{"compound": "AcF3", "space_group": "P6_3/m, #176", "system": "O atom occupying a F lattice site, at the defect's most favorable μ limit", "method": "ML-r²SCAN with HSE06 band edges", "remark": "further charges may be stable", "E_form (EF at midgap) [eV]": 0.69}
{"compound": "MgZn2S3", "space_group": "Imm2, #44", "system": "Cu atom occupying a Mg lattice site, at the defect's most favorable μ limit", "method": "ML-r²SCAN with HSE06 band edges", "remark": "further charges may be stable", "E_form (EF at midgap) [eV]": 0.16}
{"compound": "Ac4Si3O12", "space_group": "P1, #1", "system": "Be interstitial defect", "method": "an ML model of the study of a defect (r²SCAN, against HSE06's band edges)", "remark": "further charges may be stable", "defect formation enthalpy at mid-gap EF under the growth conditions most favourable to the defect [eV]": -0.23}
{"compound": "Li2RhNbO4", "space_group": "Amm2, #38", "system": "H interstitial defect", "method": "an ML model of the study of a defect (r²SCAN+rVV10, against HSE06's band edges)", "remark": "further charges may be stable", "defect formation enthalpy at mid-gap EF under the growth conditions most favourable to the defect [eV]": 1.63}
{"compound": "Hg2Ge2AsP3", "space_group": "C2", "system": "Te on As's site, in the growth that favours it most", "method": "ML-r²SCAN with HSE06 band edges", "remark": "further charges may be stable", "E_form (EF at midgap) [eV]": 0.77}
{"compound": "NaPrTe2", "space_group": "Fd-3m", "system": "interstitial Pr, in the growth that favours it most", "method": "ML-r²SCAN+rVV10 with HSE06 band edges", "remark": "further charges may be stable", "E_form (EF at midgap) [eV]": 0.40}
{"compound": "Li3In7BSb9", "space_group": "F-43m, #216", "system": "In-on-B antisite, at the defect's most favorable μ limit", "method": "ML-r²SCAN+rVV10 with HSE06 band edges", "remark": "further charges may be stable", "E_form (EF at midgap) [eV]": 0.19}
{"compound": "MgSeO3", "space_group": "Pnma, #62", "system": "Y atom occupying a Mg lattice site, at the defect's most favorable μ limit", "method": "ML-r²SCAN with HSE06 band edges", "remark": "further charges may be stable", "E_form (EF at midgap) [eV]": 1.69}
{"compound": "GaAlF6", "space_group": "R-3, #148", "system": "S atom occupying a F lattice site, at the defect's most favorable μ limit", "method": "ML-r²SCAN with HSE06 band edges", "remark": "further charges may be stable", "E_form (EF at midgap) [eV]": 2.96}
{"compound": "SnGe7Se8", "space_group": "R3m, #160", "system": "Bi atom occupying a Se lattice site", "method": "an ML model of the study of a defect (r²SCAN+rVV10, against HSE06's band edges)", "remark": "further charges may be stable", "defect formation enthalpy at mid-gap EF under the growth conditions most favourable to the defect [eV]": 0.91}
{"compound": "Bi2Si3O9", "space_group": "P63/m", "system": "Fe on Si's site, in the growth that favours it most", "method": "ML-r²SCAN with HSE06 band edges", "remark": "further charges may be stable", "E_form (EF at midgap) [eV]": 0.76}
{"compound": "SrMnO3", "space_group": "Pnma, #62", "system": "Ta atom occupying a Mn lattice site, at the defect's most favorable μ limit", "method": "ML-r²SCAN with HSE06 band edges", "remark": "further charges may be stable", "E_form (EF at midgap) [eV]": -0.52}
{"compound": "K2La8O8Te5", "space_group": "I4/mmm", "system": "Pd on O's site, in the growth that favours it most", "method": "ML-r²SCAN with HSE06 band edges", "remark": "further charges may be stable", "E_form (EF at midgap) [eV]": 1.69}
{"compound": "Pb2ZrTiO6", "space_group": "P4mm, #99", "system": "Al atom occupying a Zr lattice site, at the defect's most favorable μ limit", "method": "ML-r²SCAN with HSE06 band edges", "remark": "further charges may be stable", "E_form (EF at midgap) [eV]": 0.15}
{"compound": "GeIrSe", "space_group": "P2_1, #4", "system": "P atom occupying a Se lattice site, at the defect's most favorable μ limit", "method": "ML-r²SCAN with HSE06 band edges", "remark": "further charges may be stable", "E_form (EF at midgap) [eV]": 0.66}
{"compound": "BaTm2O4", "space_group": "Pnma, #62", "system": "H interstitial defect", "method": "an ML model of the study of a defect (r²SCAN, against HSE06's band edges)", "remark": "further charges may be stable", "defect formation enthalpy at mid-gap EF under the growth conditions most favourable to the defect [eV]": 0.66}